Estimated by a model fitted to DFT

estimated r2SCAN+rVV10 run on MoB2(10-11)/Nb3Se4(11-20) stack finished: work of interfacial separation = 1.9 J m⁻²
estimated r2SCAN+rVV10 run on Co2B(211)/ZnF2(101) stack (remark: this method failed a lab check: work of separation) finished: work of interfacial separation = 1.1 J m⁻²
estimated r2SCAN+rVV10 run on MoC(11-20)/BaMoO3(100) stack finished: work of interfacial separation = 2.9 J m⁻²
estimated r2SCAN+rVV10 run on Cs2ZrCl6(111)/RbHoS2(0001) stack finished: work of interfacial separation = 0.2 J m⁻²
estimated r2SCAN+rVV10 run on Bi2GeTe4(0001)/BeSe(111)A stack finished: work of interfacial separation = 0.3 J m⁻²
estimated r2SCAN+rVV10 run on Cu3Au(110)/ZrSi2(010) stack finished: work of interfacial separation = 3.7 J m⁻²
estimated r2SCAN+rVV10 run on LaRh2(111)/CoPt(100) stack finished: work of interfacial separation = 3.4 J m⁻²
estimated r2SCAN+rVV10 run on CaF2(111)/CsCuO(110) stack finished: work of interfacial separation = 0.2 J m⁻²
estimated r2SCAN+rVV10 run on HfB12(111)/Ag(111) stack finished: work of interfacial separation = 2.4 J m⁻²
estimated r2SCAN+rVV10 run on P6322 Ni3N(0001) on Pmmn Cu3Ge(100) finished: work of interfacial separation = 4 J m⁻²
estimated r2SCAN+rVV10 run on Gd2BiO2(101)/TmMg(110) stack finished: work of interfacial separation = 1.9 J m⁻²
estimated r2SCAN+rVV10 run on Pm-3m NdZn(110) on Fd-3m YNi2(111) finished: work of interfacial separation = 2.5 J m⁻²